Surrogate-model predictions

According to ML-predicted HSE06, the Be_{Si}–Fe_{i} center in alpha-quartz SiO2 has a complex binding energy ((Be_{Si}–Fe_{i})[-] formed from Be_{Si}[2-] + Fe_{i}[+], > 0 is attractive) of 3.33 eV.
At the ML-predicted HSE06 level, the Sc_{Hf}–Te_{O} center in ferroelectric orthorhombic HfO2 shows a complex binding energy ((Sc_{Hf}–Te_{O})[3+] formed from Sc_{Hf}[-] + Te_{O}[4+], > 0 is attractive) of 1.58 eV.
According to estimated HSE06, the Be_{i}–Mn_{i} center in wurtzite GaN (P6_3mc) has a complex binding energy ((Be_{i}–Mn_{i})[0] formed from Be_{i}[2+] + Mn_{i}[0] + 2 e⁻, > 0 is attractive) of 0.92 eV.
At the ML-predicted HSE06 level, the Ga_{C}–Fe_{i} center in 4H-SiC (P6_3mc) (remark: shallow levels aren't counted) shows an E_CBM - E(0/-) of 0.39 eV.
At the ML-predicted HSE06 level, the La_{Hf}–Zn_{Zr} center in ordered Hf0.5Zr0.5O2 (Pc) (long-range-ordered alloy) shows a complex binding energy ((La_{Hf}–Zn_{Zr})[3-] formed from La_{Hf}[-] + Zn_{Zr}[2-], > 0 is attractive) of -0.02 eV.
At the ML-estimated HSE06 level, C on O's site next to interstitial Cr in β-Ga2O3 (C2/m) shows a complex binding energy ((C_{O}–Cr_{i})[6+] formed from C_{O}[4+] + Cr_{i}[2+], > 0 is attractive) of -1.92 eV.
At the ML-predicted HSE06 level, C on S's site next to Cu on W's site in 2H-WS2 (P63/mmc) shows a complex binding energy (E_F = E_v + E_g/2, > 0 is attractive) of 0.44 eV.
According to ML-estimated HSE06, the Cl_{O}–V_{In} center in bixbyite In2O3 (Ia-3) (remark: shallow levels aren't counted) has an E(0/2-) - E_VBM of 1.79 eV.